Ba3GaO9Zr2 (No. 12)
functional: ML-r²SCAN+U
remark: without LO-TO splitting
highest zone-center phonon: 735 cm-1

Au5Ba3In4Sn12 (No. 6)
functional: ML-r2SCAN
shear modulus: 18.9 GPa